Properties predicted by machine learning (not calculations).

[ML-r²SCAN] cubic potassium aluminate, absolute temperature 300 K: lattice thermal conductivity (kL) = 2.5 W/m·K
[ML-r2SCAN+rVV10 and r2SCAN] orthorhombic C6H12Br2GeSe2 (Cmc21, No. 36): ν of the strongest IR band = 616 cm^-1
[ML-r²SCAN] YV2Cu4Ge2Si2 (Immm): universal anisotropy factor AU = 0.12
[ML-HSE06 + SOC] InSb0.25As0.75/Ga0.875Al0.125Sb interface, coherently strained to (001)-oriented InP: predicted band gap of Al0.125Ga0.875Sb = 0.7 eV
[ML-r²SCAN] Mo6Ni6Pd (Fd-3m): imaginary dielectric function ε2 (interband only) at 2 eV = 33
[ML-r²SCAN] orthorhombic ordered LaTb3Si0.5Ge1.5Pd2 (Amm2, No. 38): imaginary dielectric function ε2 (interband only) at 3 eV = 12
[ML-r2SCAN+rVV10] tetragonal La4AuPSc2 (I4/mmm, No. 139): imaginary dielectric function ε2 (interband only) at 1 eV = 39
[ML-r²SCAN] monoclinic Ni3Ge2O8H2 (P21/c, No. 14): energy of zero-point lattice vibrations = 106 meV per atom
[ML-r2SCAN shifted to the HSE06 gap] AgGaCr4S8 (F-43m): refractive index extrapolated to infinite wavelength = 2.9
[ML-r2SCAN+U shifted to the HSE06 gap] cubic Fe2Li8O7 (Pa-3, No. 205): refractive index extrapolated to infinite wavelength = 1.8
[ML-r²SCAN] Ca12LiZn6 (Im-3): σ_abs/V for a small spherical nanoparticle in water at λ = 700–1350 nm = 4.8 μm²/μm³
[ML-r2SCAN+rVV10 shifted to the HSE06 gap] rhombohedral GdK3I3Cl3 (R3, No. 146): birefringence value (Δn) at λ = 589 nm = 0.014